crystal; symmetry; case; functional; ionization energy [eV]
CaSiAsP(121) surface; I2₁2₁2₁; from the bulk band edges; ML-DFT (r2SCAN); 4.7